ML-r2SCAN+D3 gives amorphous Te0.6Ge0.21Se0.15Sb0.04 (remark: a learned potential made the glass) a formation energy per atom (ΔEf) of 0.02 eV/atom.

ML-DFT-r2SCAN predicts that amorphous Si46Al40Sc14 oxide (remark: a learned potential made the glass) has a formation energy per atom (ΔEf) of -3.09 eV/atom.

ML-r2SCAN+D3 predicts that amorphous As0.48Te0.37Ga0.08Si0.07 (remark: a learned potential made the glass) has a formation energy per atom (ΔEf) of 0.03 eV/atom.

ML-DFT-r2SCAN gives amorphous Si0.44Ti0.37Al0.19O1.9 (remark: a learned potential made the glass) a formation energy per atom (ΔEf) of -2.98 eV/atom.

ML-DFT-r2SCAN gives amorphous Si95Ta5 oxynitride with 17% N (remark: a learned potential made the glass) a formation energy per atom (ΔEf) of -2.52 eV/atom.

ML-DFT-r2SCAN gives amorphous Mg47La24Si20Ti9 oxide (remark: a learned potential made the glass) a formation energy per atom (ΔEf) of -3.17 eV/atom.

ML-r2SCAN+D3 gives amorphous Si43Te44S13 (remark: a learned potential made the glass) a formation energy per atom (ΔEf) of -0.08 eV/atom.

ML-r2SCAN+D3 gives amorphous S0.55Ga0.23Si0.13Ge0.09 (remark: a learned potential made the glass) a formation energy per atom (ΔEf) of -0.51 eV/atom.

ML-r2SCAN+D3 predicts that amorphous Te0.85As0.08Sb0.07 (remark: a learned potential made the glass) has a formation energy per atom (ΔEf) of 0.10 eV/atom.

ML-r2SCAN+D3 predicts that amorphous Se0.48Ga0.35S0.17 (remark: a learned potential made the glass) has a formation energy per atom (ΔEf) of -0.54 eV/atom.

ML-r2SCAN+D3 gives amorphous Ge13Sb9Se47S31 (remark: a learned potential made the glass) a formation energy per atom (ΔEf) of -0.08 eV/atom.

ML-DFT-r2SCAN gives amorphous Te0.49Mg0.34Ti0.17O1.66 (remark: a learned potential made the glass) a formation energy per atom (ΔEf) of -2.14 eV/atom.

ML-r2SCAN+D3 gives amorphous Te0.53Ge0.37S0.1 (remark: a learned potential made the glass) a formation energy per atom (ΔEf) of 0.02 eV/atom.

ML-DFT-r2SCAN gives amorphous Si0.56Ta0.36Al0.08O2.14 (remark: a learned potential made the glass) a formation energy per atom (ΔEf) of -2.94 eV/atom.

ML-r2SCAN+D3 gives amorphous Si17As12Se42Te29 (remark: a learned potential made the glass) a formation energy per atom (ΔEf) of -0.13 eV/atom.

ML-r2SCAN+D3 predicts that amorphous Se-Ge-Si (40 at.% Ge and 10 at.% Si, balance Se) (remark: a learned potential made the glass) has a formation energy per atom (ΔEf) of -0.15 eV/atom.